Estimates for ideal, clean interfaces

compound, theory, remark, work of separation [J/m²]
Mo2B(211) [I4/mcm]/W(110) [Im-3m] stack, ML-r2SCAN+rVV10, -, 5.94
Ti3InN(110) [Pm-3m]/ZrGeO4(001) [I41/a] stack, ML-r2SCAN+rVV10, this method failed a lab check: work of separation, 3.15